FeMn6P3O16 (P-1, #2) by ML-r2SCAN+U => mh* 8.8 mₑ
C10B14N2O3 (P-1) by ML-r2SCAN+rVV10 => mh* 1.07 mₑ
Zn2HgMg2Se5 (Imm2, #44) by ML-r2SCAN+rVV10 => mh* 0.79 mₑ
CuSi2O5 (Pbam, #55) by ML-r2SCAN+U => mh* 10.9 mₑ
Mn2Rb2Te3 (C2/m, #12) by ML-r2SCAN+rVV10 => mh* 2.17 mₑ
Zn2SrO3 (Cmc2_1, #36) by ML-r²SCAN => mh* 2.41 mₑ
NbTaO4F2 (Pnma, #62) by ML-r2SCAN+rVV10 => mh* 2.77 mₑ
Ba12Ra12UMo7O48 (P-1) by ML-r²SCAN => mh* 9.4 mₑ
AgCs2AsCl6 (I4/m, #87) by ML-r2SCAN+rVV10 => mh* 0.45 mₑ
Ti3Mn5Mg7SrO22 (P1, #1) by ML-r2SCAN+U => mh* 5.9 mₑ
SrHfSi2O7 (P31m) by ML-r²SCAN => mh* 2.62 mₑ
VTa2Rb6S9 (P2_1/m, #11) by ML-r2SCAN+rVV10 => mh* 25.9 mₑ
ZrRb2SeS2 (Cmcm, #63) by ML-r2SCAN+rVV10 => mh* 0.81 mₑ
YIn2Sb5W2O19 (P-1) by ML-r²SCAN => mh* 4.1 mₑ
K4La3IrS8 (R-3m) by ML-r2SCAN+rVV10 => mh* 2.26 mₑ
SrAtF (P4/nmm) by ML-r2SCAN+rVV10 => mh* 1.01 mₑ
KW2SbO8 (P1) by ML-r²SCAN => mh* 5.0 mₑ
C13H14Cl2N4OLa (P2/c) by ML-r2SCAN+rVV10 => mh* 7.7 mₑ
HfLaSbO5 (P2, #3) by ML-r2SCAN+rVV10 => mh* 2.32 mₑ
HfMgDy2O6 (P-1, #2) by ML-r²SCAN => mh* 2.76 mₑ
CrAl2F9 (P-3m1, #164) by ML-r2SCAN+U => mh* 10.7 mₑ
SrCdB8O14 (Pmn21) by ML-r²SCAN => mh* 9.7 mₑ
Sn7PbO16 (Cmmm, #65) by ML-r2SCAN+rVV10 => mh* 1.84 mₑ
K2NpBr6 (P4) by ML-r2SCAN+rVV10 => mh* 13.2 mₑ